Estimates, from a fitted model

Columns: ML-estimated highest zone-center phonon frequency [cm-1]; ML-estimated formation enthalpy [eV/atom]; ML-estimated bulk modulus [GPa]; ML-estimated thermal conductivity [W/(m K)]
Yb4Si1.4Ge0.6S3O7 is 830 -2.97 129 2.72
GaO is 630 -1.99 95 20.1
Mg1 Mo1 O6 Pb2 is 850 -1.94 94 1.51
Li2PtBr6 is 300 -1.01 18.6 1.08
Ag1 Cs1 N2 is 1500 0.14 20.3 1.32
Mo1 Si1 is 450 -0.42 224 24.8
RbH2C3Se is 3100 -0.08 12.3 1.56
In1 O4 Rh1 is 710 -1.22 200 9.3